Machine-learning estimates, not calculations

Formula  Theory  Remark  Work of separation [J/m²]
RbCaF3 (100) (Pm-3m)/NaTmS2 (10-14) (R-3m) interface  ML-estimated r2SCAN+rVV10  -  0.72
Sb (0001) (R-3m)/BiTi8O7 (010) (Cmmm) interface  ML-estimated r2SCAN+rVV10  -  0.94
Mo3Te4 (10-11) (R-3)/Li2CeN2 (0001) (P-3m1) interface  ML-estimated r2SCAN+rVV10  this method failed a lab check: work of separation  0.76
I4/mcm Ta2B(101) on Pnma Ca2Ge(001)  ML-estimated r2SCAN+rVV10  this method failed a lab check: work of separation  2.09
Fd-3m SrPd2(111) on Fm-3m MgO(100)  ML-estimated r2SCAN+rVV10  this method failed a lab check: work of separation  0.68
V5Si3 (101) (I4/mcm)/Nb2O5 (001) (C2/c) interface  ML-estimated r2SCAN+rVV10  this method failed a lab check: work of separation  2.3
Imma BaAg2(112) on Imma Zn2SnO4(001) [spinel (100)]  ML-estimated r2SCAN+rVV10  this method failed a lab check: work of separation  1.77
Co2MnGa (110) (Fm-3m)/PbTiO3 (100) (Pm-3m) interface  ML-estimated r2SCAN+rVV10  this method failed a lab check: work of separation  1.98
NiAl(110) on LiGaO2(100) (β-NaFeO2 structure)  ML-estimated r2SCAN+rVV10  this method failed a lab check: a work of adhesion's change between two substrates  1.89
WC (11-20) (P-6m2)/Cu (111) (Fm-3m) interface  ML-estimated r2SCAN+rVV10  -  3.54
SrS2 (112) (I4/mcm)/Ag3PO4 (110) (P-43n) interface  ML-estimated r2SCAN+rVV10  -  1.43
AcH2 (110) (Fm-3m)/YNi2 (110) (Fd-3m) interface  ML-estimated r2SCAN+rVV10  -  1.97
Ni3Sn4 (001) (C2/m)/CdS (110) (F-43m) interface  ML-estimated r2SCAN+rVV10  this method failed a lab check: work of separation  0.95
LaSe (100) (Fm-3m)/ScPO4 (110) (I41/amd) interface  ML-estimated r2SCAN+rVV10  this method failed a lab check: work of separation  0.79
ZrH2 (101) (I4/mmm)/ZnSiAs2 (100) (I-42d) interface  ML-estimated r2SCAN+rVV10  this method failed a lab check: work of separation  1.41
Ti6Ge5 (010) (Ibam)/Nd (0001) (P63/mmc) interface  ML-estimated r2SCAN+rVV10  -  2.58
Ce (001) in contact with B-terminated ZrB2 (0001) (aluminium diboride type)  ML-estimated r2SCAN+rVV10  this method has passed no lab check, and failed one on pairs that react  5.17
TaAs (101) (I41md)/Na2PtO2 (001) (Immm) interface  ML-estimated r2SCAN+rVV10  this method failed a lab check: work of separation  0.71
Pt (111) in contact with BeO (11−20) (wurtzite type)  ML-estimated r2SCAN+rVV10  this method failed a lab check: a work of adhesion's change between two substrates  0.86
P21/c Pd7Se2(10-1) on Fm-3m ZrB12(100)  ML-estimated r2SCAN+rVV10  -  3.5
PdAs2 (110) (Pa-3)/Co2MnSn (100) (Fm-3m) interface  ML-estimated r2SCAN+rVV10  -  3
P6/mmm LaCu2(0001) on P63/mmc Dy(10-11)  ML-estimated r2SCAN+rVV10  -  2.63
Pm-3m HfIr3(111) on C2/m CuAl(10-1)  ML-estimated r2SCAN+rVV10  -  4.25
TmTl (110) (Pm-3m)/HgPo (110) (Fm-3m) interface  ML-estimated r2SCAN+rVV10  -  1.94